Surrogate-model predictions

[ML-estimated HSE06] 4H-SiC, nearest-neighbour configuration of B occupying one Si site and Mg occupying one Si site: neutral binding energy = 0.89 eV
[estimated HSE06] monoclinic HfO2, Ca on Hf's site next to Mo on Hf's site: stabilization energy of the pair in Ca_Hf(-2) + Mo_Hf(+2) → Ca_Hf–Mo_Hf(0) = 1.17 eV
[ML-estimated HSE06] β-Ga2O3 [C2/m], Re atom occupying a Ga site beside Be on the Ga site: binding energy (positive if they attract) (Be_Ga(-1) + Re_Ga(0) → Be_Ga–Re_Ga(-1)) = 0.11 eV
[ML-HSE06] α-Al2O3, In in place of one Al atom next to a Te atom occupying an O site: binding energy evaluated at mid-gap = 0.36 eV